Surrogate-model predictions

At the ML-predicted r2SCAN+rVV10 level, the Nb₂O₅(110)–Zn(0001) interface (remark: this method failed a lab check: a work of adhesion's change between two substrates) shows a work of separation of 0.7 J/m^2.
According to ML-predicted r2SCAN+rVV10, a hexagonal Pd₂Si(10-10)/hexagonal Nb₂GaC(10-10) stack has a work of separation of 2.4 J/m^2.
According to ML-predicted r2SCAN+rVV10, an InSe(0001) (P6₃/mmc)/tetragonal ScVO₄(100) stack has a work of separation of 0.3 J/m^2.
At the ML-predicted r2SCAN+rVV10 level, an orthorhombic SrRuO₃(010)/fluorite-type RaF₂(111) stack (remark: this method failed a lab check: work of separation) shows a work of separation of 1.8 J/m^2.
According to ML-predicted r2SCAN+rVV10, an orthorhombic NbB(111)/tetragonal AgAlS₂(101) stack (remark: this method failed a lab check: work of separation) has a work of separation of 1.8 J/m^2.
At the ML-predicted r2SCAN+rVV10 level, P63/mmc Nd(0001) on Cmcm CaAg(111) shows a work of separation of 1.4 J/m^2.
At the ML-predicted r2SCAN+rVV10 level, a CsCl-type HoHg(111)/monoclinic TaSb₂(001) stack shows a work of separation of 2.7 J/m^2.
At the ML-predicted r2SCAN+rVV10 level, Fd-3m MgCu2(100) on Fm-3m HoS(100) shows a work of separation of 1.5 J/m^2.
According to ML-predicted r2SCAN+rVV10, an orthorhombic TiSi(110)/cubic NbO(110) stack has a work of separation of 2.6 J/m^2.
According to ML-predicted r2SCAN+rVV10, a tetragonal K₂UO₄(001)/half-Heusler YPtSb(100) stack has a work of separation of 0.4 J/m^2.
According to ML-predicted r2SCAN+rVV10, a rhombohedral Bi(0001)/cubic ZrMo₂(111) stack has a work of separation of 2.3 J/m^2.
According to ML-predicted r2SCAN+rVV10, Cmcm HfSi2(021) on P-3m1 Mg3Sb2(10-11) (remark: this method failed a lab check: work of separation) has a work of separation of 0.8 J/m^2.
According to ML-predicted r2SCAN+rVV10, the NaTaO₃(120)–Au(001) interface (remark: this method failed a lab check: a work of adhesion's change between two substrates) has a work of separation of 0.6 J/m^2.
At the ML-predicted r2SCAN+rVV10 level, a CsCl-type PrHg(110)/hexagonal NiAs(10-10) stack shows a work of separation of 2.1 J/m^2.
According to ML-predicted r2SCAN+rVV10, an orthorhombic HfSi(210)/hexagonal Nb₃Se₄(10-10) stack has a work of separation of 1.5 J/m^2.
At the ML-predicted r2SCAN+rVV10 level, P-4m2 InGaP2(100) [zincblende (110)] on Pnma BaCl2(100) shows a work of separation of 0.4 J/m^2.